Machine-learning estimates, not calculations

formula; space group; case; method; remark; result
wurtzite ZnO; -; interstitial F next to P at a site normally held by O; estimated HSE06; shallow levels aren't counted; +1/0 level relative to the VBM 1.25 eV
InGaZnO4; P2/m; complex of beryllium on the zinc site and lanthanum on the gallium site, an ordered alloy; ML-estimated HSE06; -; binding energy evaluated at mid-gap 0.37 eV
HfO2; Pca21; vacancy on the Hf sublattice as a nearest neighbour of N substituting for O; ML-predicted HSE06; shallow levels aren't counted; -1/-3 ionization level above the VBM 2.95 eV
beta-SiC; -; Zn substituting for C beside B replacing a C atom; surrogate HSE06; -; binding energy of the pair in charge state -2 0.07 eV